Surrogate-model predictions

We ran ML-predicted r²SCAN+rVV10 on a beryllium telluride (110) [F-43m]/lead fluoride (110) [Fm-3m] junction and found that its work of interfacial separation is 1.2 J/m^2.
When a gold (111) [Fm-3m]/magnesium pyrovanadate (001) [P-1] junction is calculated with ML-predicted r²SCAN+rVV10 (remark: this method failed a lab check: work of separation), the work of interfacial separation is 0.5 J/m^2.
When a thorium monoselenide (100) [Fm-3m]/carbon (0001) [P6_3/mmc] junction is calculated with ML-predicted r²SCAN+rVV10, the work of interfacial separation is 0.4 J/m^2.
We ran ML-predicted r²SCAN+rVV10 on an YPt3 (100) [Pm-3m]/LaPd3 (110) [Pm-3m] junction and found that its work of interfacial separation is 3.5 J/m^2.
When sodium (110) deposited on YB-terminated yttrium diboride (11−21) is calculated with ML-predicted r²SCAN+rVV10 (remark: this method has passed no lab check, and failed one on pairs that react), the work of separation (WoS) is 0.9 J/m^2.
We ran ML-predicted r²SCAN+rVV10 on a ScPd3 (111) [Pm-3m]/silver (111) [Fm-3m] junction and found that its work of interfacial separation is 2.9 J/m^2.
We ran ML-predicted r²SCAN+rVV10 on a CaTi2O4 (001) [Cmcm]/silica (001) [I-42d] junction (remark: this method failed a lab check: work of separation) and found that its work of interfacial separation is 2.3 J/m^2.
We ran ML-predicted r²SCAN+rVV10 on a molybdenum disilicide (110) [I4/mmm]/potassium hexachloropalladate(IV) (111) [Fm-3m] junction (remark: this method failed a lab check: work of separation) and found that its work of interfacial separation is 1.2 J/m^2.
When Fm-3m ZrN(100) on P63/mmc Zr2InN(0001) is calculated with ML-predicted r²SCAN+rVV10, the work of interfacial separation is 2.4 J/m^2.
We ran ML-predicted r²SCAN+rVV10 on a ThRh3 (100) [Pm-3m]/strontium hafnate (101) [Pnma] junction (remark: this method failed a lab check: work of separation) and found that its work of interfacial separation is 2.4 J/m^2.
When an indium arsenide (100) [F-43m]/zinc rhodium oxide (100) [Fd-3m] junction is calculated with ML-predicted r²SCAN+rVV10, the work of interfacial separation is 2.5 J/m^2.
We ran ML-predicted r²SCAN+rVV10 on a hafnium oxide (210) [Pca2_1]/tin niobate (100) [C2/c] junction and found that its work of interfacial separation is 1 J/m^2.
We ran ML-predicted r²SCAN+rVV10 on P4/nmm SnO(001) on Cmc21 Rb2S3(010) and found that its work of interfacial separation is 0.3 J/m^2.
We ran ML-predicted r²SCAN+rVV10 on a Co2AlSi2 (0001) [P-3m1]/ruthenium diantimonide (010) [Pnnm] junction (remark: this method failed a lab check: work of separation) and found that its work of interfacial separation is 1.7 J/m^2.
We ran ML-predicted r²SCAN+rVV10 on an indium niobate (010) [P2/c]/hafnium oxide (001) [Pbca] junction and found that its work of interfacial separation is 2.4 J/m^2.
When Fm-3m CoSi2(111) on R-3m As(0001) is calculated with ML-predicted r²SCAN+rVV10, the work of interfacial separation is 1.2 J/m^2.
When a gold (110) [Fm-3m]/lead titanate (100) [Pm-3m] junction is calculated with ML-predicted r²SCAN+rVV10 (remark: this method failed a lab check: work of separation), the work of interfacial separation is 0.9 J/m^2.
We ran ML-predicted r²SCAN+rVV10 on a tungsten (111) [Im-3m]/holmium monosulfide (100) [Fm-3m] junction and found that its work of interfacial separation is 2.4 J/m^2.
We ran ML-predicted r²SCAN+rVV10 on I4/mcm Fe2B(001) on I41/a ZrGeO4(001) (remark: this method failed a lab check: work of separation) and found that its work of interfacial separation is 2 J/m^2.
We ran ML-predicted r²SCAN+rVV10 on a lanthanum scandate (100) [Pnma]/silver sulfate (011) [Fddd] junction and found that its work of interfacial separation is 1.4 J/m^2.
When Pmn21 WTe2(001) on P63/mmc Hf(10-11) is calculated with ML-predicted r²SCAN+rVV10, the work of interfacial separation is 1.7 J/m^2.
When a hafnium digermanide (001) [Cmcm]/zirconium (10-11) [P6_3/mmc] junction is calculated with ML-predicted r²SCAN+rVV10, the work of interfacial separation is 3.8 J/m^2.
We ran ML-predicted r²SCAN+rVV10 on an YPt3 (110) [Pm-3m]/aluminum arsenide (110) [F-43m] junction (remark: this method failed a lab check: work of separation) and found that its work of interfacial separation is 3.1 J/m^2.
When Pm-3m TbMg(110) on Fd-3m Bi2Sn2O7(110) is calculated with ML-predicted r²SCAN+rVV10 (remark: this method failed a lab check: work of separation), the work of interfacial separation is 3.6 J/m^2.
We ran ML-predicted r²SCAN+rVV10 on a Zr3AlN (001) [Cmcm]/V3Ge (111) [Pm-3n] junction and found that its work of interfacial separation is 3.9 J/m^2.
We ran ML-predicted r²SCAN+rVV10 on silver (001) deposited on Mo-terminated trimolybdenum silicide (110) (remark: this method has passed no lab check, and failed one on pairs that react) and found that its work of separation (WoS) is 2.6 J/m^2.
When a nickel monoaluminide (110) [Pm-3m]/zirconium (0001) [P6_3/mmc] junction is calculated with ML-predicted r²SCAN+rVV10, the work of interfacial separation is 3.7 J/m^2.
We ran ML-predicted r²SCAN+rVV10 on P6/mmm SrAg5(0001) on P63/mmc Ti3Al(0001) and found that its work of interfacial separation is 2.8 J/m^2.
We ran ML-predicted r²SCAN+rVV10 on a uranium trioxide (100) [Pm-3m]/CZTSe (100) [I-4] junction and found that its work of interfacial separation is 0.7 J/m^2.
We ran ML-predicted r²SCAN+rVV10 on a molybdenum diphosphide (010) [Cmc2_1]/CuAl (10-1) [C2/m] junction and found that its work of interfacial separation is 1.8 J/m^2.
We ran ML-predicted r²SCAN+rVV10 on a dinickel silicide (001) [Pnma]/magnesium titanate (10-14) [R-3] junction (remark: this method failed a lab check: work of separation) and found that its work of interfacial separation is 1.4 J/m^2.
When a silicon ditelluride (10-10) [P-3m1]/dimolybdenum nitride (100) [I4_1/amd] junction is calculated with ML-predicted r²SCAN+rVV10, the work of interfacial separation is 1.8 J/m^2.